Estimates for ideal, clean interfaces

With estimated r2SCAN+rVV10, we obtain for a TaNi$_{3}$ (001) [Pmmn]/KI (100) [Fm$\bar{3}$m] junction (remark: this method failed a lab check: work of separation) an ideal work of separation (W$_{sep}$) of 0.57 J m-2. With estimated r2SCAN+rVV10, we obtain for a KZnF$_{3}$ (110) [Pm$\bar{3}$m]/CaIn$_{2}$P$_{2}$ (10$\bar{1}$0) [P6$_{3}$/mmc] junction an ideal work of separation (W$_{sep}$) of 0.45 J m-2. Calculations on a Zr$_{5}$Ge$_{3}$ (0001) [P6$_{3}$/mcm]/Ge$_{2}$As$_{2}$Te$_{5}$ (0001) [P$\bar{3}$m1] junction with estimated r2SCAN+rVV10 (remark: this method failed a lab check: work of separation) yield an ideal work of separation (W$_{sep}$) of 2.53 J m-2. Calculations on a NdZn (100) [Pm$\bar{3}$m]/Nb$_{2}$AlC (0001) [P6$_{3}$/mmc] junction with estimated r2SCAN+rVV10 yield an ideal work of separation (W$_{sep}$) of 3.46 J m-2. With estimated r2SCAN+rVV10, we obtain for a Ti$_{2}$N (111) [P4$_{2}$/mnm]/Zn (0001) [P6$_{3}$/mmc] junction an ideal work of separation (W$_{sep}$) of 2.49 J m-2. With estimated r2SCAN+rVV10, we obtain for P-4m2 Si3Ge(110) [diamond structure (100)] on P63/mmc CuAlO2(10-10) an ideal work of separation (W$_{sep}$) of 1.09 J m-2. With estimated r2SCAN+rVV10, we obtain for an YOF (0001) [R$\bar{3}$m]/Xe (111) [Fm$\bar{3}$m] junction an ideal work of separation (W$_{sep}$) of 0.17 J m-2. Calculations on a TiAl$_{3}$ (101) [I4/mmm]/YGe$_{3}$ (010) [Cmcm] junction with estimated r2SCAN+rVV10 yield an ideal work of separation (W$_{sep}$) of 2.98 J m-2. With estimated r2SCAN+rVV10, we obtain for the hexagonal LaGa₂(0001)/orthorhombic Ag₂BaSnSe₄(010) interface (remark: this method failed a lab check: work of separation) an ideal work of separation (W$_{sep}$) of 2.53 J m-2. With estimated r2SCAN+rVV10, we obtain for a RbAlF$_{4}$ (001) [P4/mbm]/Lu$_{2}$Ti$_{2}$O$_{7}$ (100) [Fd$\bar{3}$m] junction an ideal work of separation (W$_{sep}$) of 0.22 J m-2. With estimated r2SCAN+rVV10, we obtain for Fd-3m Bi2Sn2O7(110) on Pm-3m K3AuO(110) an ideal work of separation (W$_{sep}$) of 0.93 J m-2. Calculations on a MgGeP$_{2}$ (101) [I$\bar{4}$2d]/MgGeAs$_{2}$ (001) [I$\bar{4}$2d] junction with estimated r2SCAN+rVV10 yield an ideal work of separation (W$_{sep}$) of 1.44 J m-2. Calculations on a Cr (110) [Im$\bar{3}$m]/CoAl (110) [Pm$\bar{3}$m] junction with estimated r2SCAN+rVV10 yield an ideal work of separation (W$_{sep}$) of 5.33 J m-2. Calculations on P42/mnm IrO2(100) on Fm-3m NaI(110) with estimated r2SCAN+rVV10 (remark: this method failed a lab check: work of separation) yield an ideal work of separation (W$_{sep}$) of 1.15 J m-2. With estimated r2SCAN+rVV10, we obtain for Ga (010) on a W5Si3-type Mo$_{5}$Si$_{3}$ (101) substrate (remark: this method has passed no lab check, and failed one on pairs that react) a separation work of 2.98 J m-2. With estimated r2SCAN+rVV10, we obtain for a SrTl (100) [Pm$\bar{3}$m]/Hf$_{3}$Te$_{2}$ (001) [I4/mmm] junction an ideal work of separation (W$_{sep}$) of 1.01 J m-2.